Output of a DFT surrogate for possibly hypothetical materials (not first-principles results).

| Crystal | Symmetry | Theory | Result |
|---|---|---|---|
| Ni2IrRh4 | C2/m | ML-DFT-r2SCAN | reflectance at 650 nm 79.0 % |
| AlGa4Au5 | P4/mmm | ML-DFT-r2SCAN | interband contribution to ε_2 at 0.5 eV 89 |
| LiSr2Ni16 | R3m, #160 | ML-DFT-r2SCAN | J_s 0.409 T |
| Pm4TlS2 | Cmcm | ML-r2SCAN+rVV10 | −ε′/ε″ (633 nm) 0.03 |